Machine-learning estimates, not calculations

According to surrogate r2SCAN+rVV10, P6/mmm YCu5(10-10) on I4/mmm Pt2Si(101) has a work per unit area to separate the interface into two free surfaces of 3.28 J m-2. At the surrogate r2SCAN+rVV10 level, R-3m B13C2(01-15) on P63/mmc Tc(10-10) shows a work per unit area to separate the interface into two free surfaces of 4.78 J m-2. According to surrogate r2SCAN+rVV10, La2BiO2(103)/TmMg(100) has a work per unit area to separate the interface into two free surfaces of 2.07 J m-2. According to surrogate r2SCAN+rVV10, LaRh(010)/TaO2(100) has a work per unit area to separate the interface into two free surfaces of 1.37 J m-2. At the surrogate r2SCAN+rVV10 level, CoGa(110)/SrPd2(100) shows a work per unit area to separate the interface into two free surfaces of 2.55 J m-2. At the surrogate r2SCAN+rVV10 level, La10Si8O3(10-10)/Pd(111) shows a work per unit area to separate the interface into two free surfaces of 3.78 J m-2. At the surrogate r2SCAN+rVV10 level, a Sr(111) coating on Ru-terminated RuSi(111) (remark: this method has passed no lab check, and failed one on pairs that react) shows a reversible work per unit area to separate the interface into two free surfaces of 2.51 J m-2. At the surrogate r2SCAN+rVV10 level, Sb2Te(0001)/SnS2(0001) (remark: this method failed a lab check: work of separation) shows a work per unit area to separate the interface into two free surfaces of 0.27 J m-2. At the surrogate r2SCAN+rVV10 level, P6/mmm ScB2(11-20) on I-42m Ag2ZnSnS4(001) (remark: this method failed a lab check: work of separation) shows a work per unit area to separate the interface into two free surfaces of 1.72 J m-2. At the surrogate r2SCAN+rVV10 level, ferroelectric orthorhombic ZrO2(100)/LiZnN(110) shows a work per unit area to separate the interface into two free surfaces of 1.33 J m-2. According to surrogate r2SCAN+rVV10, Co2FeAl(110)/Sc2Se3(001) (remark: this method failed a lab check: work of separation) has a work per unit area to separate the interface into two free surfaces of 1.44 J m-2. According to surrogate r2SCAN+rVV10, TiGa3(001)/NaBr(100) (remark: this method failed a lab check: work of separation) has a work per unit area to separate the interface into two free surfaces of 0.42 J m-2. At the surrogate r2SCAN+rVV10 level, ZrIr3(100)/Ta2B(001) shows a work per unit area to separate the interface into two free surfaces of 7.03 J m-2. At the surrogate r2SCAN+rVV10 level, Cu2ZnSnS4(001)/Rh2O3(100) shows a work per unit area to separate the interface into two free surfaces of 2.02 J m-2. According to surrogate r2SCAN+rVV10, a Rh(111) coating on TiSi(001) (remark: this method has passed no lab check, and failed one on pairs that react) has a reversible work per unit area to separate the interface into two free surfaces of 4.47 J m-2. According to surrogate r2SCAN+rVV10, CuAl(001)/V3Si(110) has a work per unit area to separate the interface into two free surfaces of 4.05 J m-2. According to surrogate r2SCAN+rVV10, ScCl3(0001)/RbNdO2(0001) has a work per unit area to separate the interface into two free surfaces of 0.25 J m-2. At the surrogate r2SCAN+rVV10 level, R-3m PdCoO2(01-15) on R-3m MgB9N(0001) (remark: this method failed a lab check: work of separation) shows a work per unit area to separate the interface into two free surfaces of 2.94 J m-2. At the surrogate r2SCAN+rVV10 level, ZnSnAs2(110)/cubic GeTe(110) shows a work per unit area to separate the interface into two free surfaces of 0.79 J m-2. At the surrogate r2SCAN+rVV10 level, Ga(111)/Ta3B2(100) shows a work per unit area to separate the interface into two free surfaces of 3.47 J m-2. According to surrogate r2SCAN+rVV10, tetragonal YSi2(001)/Mg(0001) has a work per unit area to separate the interface into two free surfaces of 1.79 J m-2. At the surrogate r2SCAN+rVV10 level, Ni3C(01-12)/PtS(110) (remark: this method failed a lab check: work of separation) shows a work per unit area to separate the interface into two free surfaces of 2.84 J m-2. According to surrogate r2SCAN+rVV10, Cs2HgO2(110)/CdCN2(11-20) has a work per unit area to separate the interface into two free surfaces of 0.72 J m-2. At the surrogate r2SCAN+rVV10 level, CuGaS2(110)/ZrSe3(001) shows a work per unit area to separate the interface into two free surfaces of 0.38 J m-2.